A fitted model's guesses for possibly hypothetical materials (not calculations)

ML-r2SCAN+rVV10 predicts that Sc3In3Ag2Te6S4 (#146) (remark: without LO-TO splitting) has an ω_max(Γ) of 334 cm⁻¹.
ML-r2SCAN+rVV10 predicts that CaGa3AgHgTe4Se3 (#2) (remark: without LO-TO splitting) has an ω_max(Γ) of 256 cm⁻¹.
ML-r2SCAN gives Sc5Si6 (I4/m) (remark: without LO-TO splitting) an ω_max(Γ) of 427 cm⁻¹.
ML-r2SCAN+U predicts that NiIn2O4 (#91) (remark: without LO-TO splitting) has an ω_max(Γ) of 633 cm⁻¹.
ML-r2SCAN+rVV10 gives HgZn4S5 (#160) (remark: without LO-TO splitting) an ω_max(Γ) of 360 cm⁻¹.
ML-r2SCAN predicts that Ba2CdC6O6N6 (R-3) (remark: without LO-TO splitting) has an ω_max(Γ) of 1610 cm⁻¹.
ML-r2SCAN predicts that BiHf15O32 (#1) (remark: without LO-TO splitting) has an ω_max(Γ) of 771 cm⁻¹.
ML-r2SCANh predicts that PbZrO3 (Pm-3m) (remark: without LO-TO splitting) has an ω_max(Γ) of 530 cm⁻¹.
ML-r2SCAN predicts that Ce2YMnS5 (#36) (remark: without LO-TO splitting) has an ω_max(Γ) of 341 cm⁻¹.
ML-r2SCAN+U predicts that V(OH)F (#1) (remark: without LO-TO splitting) has an ω_max(Γ) of 2623 cm⁻¹.
ML-r2SCAN gives SrZnB2O5 (#2) (remark: without LO-TO splitting) an ω_max(Γ) of 1447 cm⁻¹.
ML-r2SCAN+rVV10 predicts that Sr4Th3As8PbS32 (#135) (remark: without LO-TO splitting) has an ω_max(Γ) of 464 cm⁻¹.